Formula  Functional  Remark  Result
a-Fe$_{0.6}$Hf$_{0.4}$O$_{1.7}$/gallium nitride stack  ML-r²SCAN with hybrid band edges  a learned potential made the glass; this method failed a lab check  conduction band offset (Fe$_{0.6}$Hf$_{0.4}$O$_{1.7}$ relative to GaN) 1.2 eV
a-Hf$_{0.8}$La$_{0.2}$O$_{1.38}$N$_{0.35}$/gallium nitride stack  ML-r²SCAN with hybrid band edges  a learned potential made the glass; this method failed a lab check  conduction band offset (Hf$_{0.8}$La$_{0.2}$O$_{1.38}$N$_{0.35}$ relative to GaN) 1.4 eV
a-Ta$_{0.9}$Sc$_{0.1}$O$_{2.4}$/4H-SiC stack  ML-r²SCAN with hybrid band edges  a learned potential made the glass; this method failed a lab check  conduction band offset (Ta$_{0.9}$Sc$_{0.1}$O$_{2.4}$ relative to 4H-SiC) 0.4 eV
amorphous Ta0.7Er0.3O2.2 on GaN  ML-r²SCAN with hybrid band edges  a learned potential made the glass; this method failed a lab check; 4f levels left out  conduction band offset (Ta$_{0.7}$Er$_{0.3}$O$_{2.2}$ relative to GaN) 1.5 eV
a-Hf$_{0.6}$Pr$_{0.4}$O$_{1.31}$Sb$_{0.33}$/ML molybdenum diselenide stack  ML-r²SCAN with hybrid band edges  a learned potential made the glass; this method failed a lab check; 4f levels left out  conduction band offset (Hf$_{0.6}$Pr$_{0.4}$O$_{1.31}$Sb$_{0.33}$ relative to MoSe$_2$) 2.2 eV
amorphous Pr0.7Be0.3O1.35 on Si3Ge  ML-r²SCAN with hybrid band edges  a learned potential made the glass; this method failed a lab check; 4f levels left out  conduction band offset (Pr$_{0.7}$Be$_{0.3}$O$_{1.35}$ relative to Si$_3$Ge) 2.2 eV
amorphous Y0.6P0.4O1.5 on GaP  ML-r²SCAN with hybrid band edges  a learned potential made the glass; this method failed a lab check  conduction band offset (Y$_{0.6}$P$_{0.4}$O$_{1.5}$ relative to GaP) 2.3 eV
a-Al$_{0.7}$Sr$_{0.3}$O$_{1.35}$/3C-SiC stack  ML-r²SCAN with hybrid band edges  a learned potential made the glass; this method failed a lab check  conduction band offset (Al$_{0.7}$Sr$_{0.3}$O$_{1.35}$ relative to 3C-SiC) 2.9 eV
a-Hf$_{0.7}$Nd$_{0.3}$O$_{1.85}$/4H-SiC stack  ML-r²SCAN with hybrid band edges  a learned potential made the glass; this method failed a lab check; 4f levels left out  conduction band offset (Hf$_{0.7}$Nd$_{0.3}$O$_{1.85}$ relative to 4H-SiC) 0.6 eV
a-Al$_{0.8}$Ti$_{0.2}$O$_{0.97}$N$_{0.42}$/4H-SiC stack  ML-r²SCAN with hybrid band edges  a learned potential made the glass; this method failed a lab check  conduction band offset (Al$_{0.8}$Ti$_{0.2}$O$_{0.97}$N$_{0.42}$ relative to 4H-SiC) 0.1 eV
a-Y$_2$Zn$_2$O$_5$/ML molybdenum disulfide stack  ML-r²SCAN with hybrid band edges  a learned potential made the glass; this method failed a lab check  conduction band offset (Y$_2$Zn$_2$O$_5$ relative to MoS$_2$) 2.2 eV
amorphous Si0.6Zr0.4O1.22N0.52 on GaN  ML-r²SCAN with hybrid band edges  a learned potential made the glass; this method failed a lab check  conduction band offset (Si$_{0.6}$Zr$_{0.4}$O$_{1.22}$N$_{0.52}$ relative to GaN) 2.0 eV
a-SiO$_{1.45}$N$_{0.36}$/gallium arsenide stack  ML-r²SCAN with hybrid band edges  a learned potential made the glass; this method failed a lab check  conduction band offset (Si$_1$O$_{1.45}$N$_{0.36}$ relative to GaAs) 3.5 eV
a-Si$_{0.9}$Ho$_{0.1}$O$_{1.95}$/gallium nitride stack  ML-r²SCAN with hybrid band edges  a learned potential made the glass; this method failed a lab check; 4f levels left out  conduction band offset (Si$_{0.9}$Ho$_{0.1}$O$_{1.95}$ relative to GaN) 3.8 eV
a-LuO$_{1.09}$N$_{0.27}$/gallium arsenide stack  ML-r²SCAN with hybrid band edges  a learned potential made the glass; this method failed a lab check  conduction band offset (Lu$_1$O$_{1.09}$N$_{0.27}$ relative to GaAs) 1.5 eV
amorphous B0.9Si0.1O1.13N0.28 on InGaP2  ML-r²SCAN with hybrid band edges  a learned potential made the glass; this method failed a lab check  conduction band offset (B$_{0.9}$Si$_{0.1}$O$_{1.13}$N$_{0.28}$ relative to InGaP$_2$) 4.1 eV
a-Sc$_2$Zr$_2$O$_7$/InGaAs$_2$ stack  ML-r²SCAN with hybrid band edges  a learned potential made the glass; this method failed a lab check  conduction band offset (Sc$_2$Zr$_2$O$_7$ relative to InGaAs$_2$) 2.6 eV
a-V$_{0.7}$Hf$_{0.3}$O$_{2.35}$/4H-SiC stack  ML-r²SCAN with hybrid band edges  a learned potential made the glass; this method failed a lab check  conduction band offset (V$_{0.7}$Hf$_{0.3}$O$_{2.35}$ relative to 4H-SiC) -0.1 eV
a-Ga$_{0.6}$Sc$_{0.4}$O$_{1.5}$/AlGaAs$_2$ stack  ML-r²SCAN with hybrid band edges  a learned potential made the glass; this method failed a lab check  conduction band offset (Ga$_{0.6}$Sc$_{0.4}$O$_{1.5}$ relative to AlGaAs$_2$) 0.2 eV
amorphous Ti0.7Sn0.3O1.71N0.19 on 4H-SiC  ML-r²SCAN with hybrid band edges  a learned potential made the glass; this method failed a lab check  conduction band offset (Ti$_{0.7}$Sn$_{0.3}$O$_{1.71}$N$_{0.19}$ relative to 4H-SiC) -0.5 eV
amorphous Ta0.7B0.3O2.2 on 4H-SiC  ML-r²SCAN with hybrid band edges  a learned potential made the glass; this method failed a lab check  conduction band offset (Ta$_{0.7}$B$_{0.3}$O$_{2.2}$ relative to 4H-SiC) 0.5 eV
a-Hf$_{0.6}$Al$_{0.4}$O$_{1.8}$/ML molybdenum diselenide stack  ML-r²SCAN with hybrid band edges  a learned potential made the glass; this method failed a lab check  conduction band offset (Hf$_{0.6}$Al$_{0.4}$O$_{1.8}$ relative to MoSe$_2$) 2.0 eV
a-Pr$_{0.6}$Zr$_{0.4}$O$_{1.7}$/AlGaAs$_2$ stack  ML-r²SCAN with hybrid band edges  a learned potential made the glass; this method failed a lab check; 4f levels left out  conduction band offset (Pr$_{0.6}$Zr$_{0.4}$O$_{1.7}$ relative to AlGaAs$_2$) 1.2 eV
a-Ti$_{0.7}$P$_{0.3}$O$_{2.15}$/silicon stack  ML-r²SCAN with hybrid band edges, after melting in r²SCAN  this method failed a lab check  conduction band offset (Ti$_{0.7}$P$_{0.3}$O$_{2.15}$ relative to Si) 0.6 eV